According to ML-DFT (r2SCAN), orthorhombic Al₂SeS₂ (Pnma, No. 62) (temperature: 300) has a lattice contribution to the thermal conductivity at 300 K (directional average, single isotope per element, r2SCAN + BTE) of 6.2 W/m-K. According to ML-r2SCAN+rVV10, tetragonal Sc₂TeSe₂ (I4₁md, No. 109) (remark: without LO-TO splitting) has a maximum zone-center phonon frequency (no LO-TO splitting) of 283 cm-1. According to ML-r2SCAN with HSE06 band edges, interstitial O in Si2ON2 (C2) (remark: further charges may be stable) has a transition level ε(+/0) measured from the VBM of 0.61 eV. At the ML-r2SCAN+rVV10 level, rhombohedral lead selenite (R3m, No. 160) shows an effective hole mass of 1.47 m_e.